Estimated by a model fitted to DFT

Calculations on Mg on the Hf site next to a K atom at an interstitial site in monoclinic HfO2 in P21/c with surrogate HSE06 yield an equilibrium binding energy at mid-gap of 1.27 eV. Calculations on the Be_i-Li_i pair in silicon with ML-predicted HSE06 yield a binding energy evaluated at the valence band's top of -0.64 eV. Calculations on a vanadium interstitial defect adjacent to a carbon-site vacancy in 3C-SiC with ML-HSE06 yield a pairing energy ((V_C-vanadiumᵢ)× from V_C× + vanadiumᵢ×, energy released on pairing) of 3.16 eV.